A fitted model's guesses for known or invented materials

ML-DFT (r2SCAN) predicts that Zr6Sc8Al3Zn2Co5 (Cm) has a daylight transmission at 10 nm thickness of 21.3 %.
ML-DFT (r2SCAN) gives RaAuTaTi₂ (P4/mmm, no. 123) a daylight transmission at 10 nm thickness of 25.8 %.